README: all listed values are machine-learned estimates of what the stated method would give and should not be cited as calculations or measurements. Some random noise has been added.

For a single Cu interstitial held at a complex of one vacancy and one Bi on adjoining lattice sites in germanium (remark: all defects neutral), ML-predicted HSE06 gives the interstitial-to-cluster binding energy as about 3.1 eV.
For substitutional Mn on the Ge site as a nearest neighbour of substitutional Pt on the Ge site in SiGe, ordered as zinc blende (the real alloy is random) (remark: all defects neutral), the pair binding energy expected from ML-predicted HSE06 is 0.32 eV.
With ML-predicted HSE06, the interstitial detachment energy (cost of moving the added interstitial far from the cluster, all species neutral) for the defect in silicon made by adding a single Ag interstitial to a vacancy decorated with four Ga on adjacent substitutional sites is 3.2 eV.
Result for SiGe containing a single Cu atom replacing Si and the H_Ge substitutional defect as nearest neighbours, ML-predicted HSE06 level, pair binding strength (energy by which the neutral pair lies below its separate neutral constituents): 1.7 eV.
